Estimates for ideal, clean interfaces

According to ML-r2SCAN+rVV10, ZrTe2(0001)/YGe(111) has a work per unit area to separate the interface into two free surfaces of 0.79 J m⁻².
According to ML-r2SCAN+rVV10, V3B4(001)/AgGaTe2(110) (remark: this method failed a lab check: work of separation) has a work per unit area to separate the interface into two free surfaces of 2.37 J m⁻².
According to ML-r2SCAN+rVV10, Pnma PdSi(011) on Pnma Cd2GeAs4(001) (remark: this method failed a lab check: work of separation) has a work per unit area to separate the interface into two free surfaces of 1.15 J m⁻².
At the ML-r2SCAN+rVV10 level, P63/mmc RhTe(10-10) on P42/mnm IrO2(100) shows a work per unit area to separate the interface into two free surfaces of 0.95 J m⁻².
At the ML-r2SCAN+rVV10 level, Pm-3m LaMg(110) on Fm-3m Mg2Si(111) (remark: this method failed a lab check: work of separation) shows a work per unit area to separate the interface into two free surfaces of 1.32 J m⁻².
According to ML-r2SCAN+rVV10, Im-3m Mo(111) on R-3m RbSmO2(10-14) (remark: this method failed a lab check: work of separation) has a work per unit area to separate the interface into two free surfaces of 1.48 J m⁻².
According to ML-r2SCAN+rVV10, I4/mcm W2B(211) on Pm-3m ScPt3(100) has a work per unit area to separate the interface into two free surfaces of 4.82 J m⁻².
At the ML-r2SCAN+rVV10 level, Fm-3m YP(100) on Pm-3m Cu3Au(100) shows a work per unit area to separate the interface into two free surfaces of 2.14 J m⁻².